Please note that all values here are machine-learned estimates of the indicated method's results, not actual calculations or measurements. Some random noise has been added.

Density functional theory with ML-predicted HSE puts the E_b (positive if bound) for neutral defects for Co at an interstitial site complexed with S at an interstitial site in zinc-blende Si0.5Ge0.5 (ordered alloy structure) at about 1.4 eV.
The short answer is that the ML-predicted HSE cumulative binding energy for a vacant site bordered by one As and three Sn in substitutional positions in α-Ge (remark: all defects neutral) is about 3.3 eV.
According to ML-predicted HSE, the binding energy (positive if they attract) (between neutral defects) for a pair made of Ag in an interstitial position and Au in an interstitial position in Si equals about 1.18 eV.
For Ag on Ge's site next to Ga on Ge's site in diamond-cubic Ge (Fd-3m), ML-predicted HSE gives the association energy for neutral pair from neutral constituents (> 0 is attractive) as 0.3 eV.
Next is the Ca–Cd complex (Ca_Ge–Cd_Ge) in zinc blende SiGe (atomically ordered alloy), where ML-predicted HSE puts the binding energy (positive if they attract) (between neutral defects) at 1.3 eV.
The short answer is that the ML-predicted HSE E<sub>bind</sub> (energy released on pairing) for neutral defects for interstitial C paired with interstitial Fe (C<sub>i</sub>–Fe<sub>i</sub>) in zinc-blende Si<sub>0.5</sub>Ge<sub>0.5</sub> (chemically ordered alloy) is 1.37 eV.
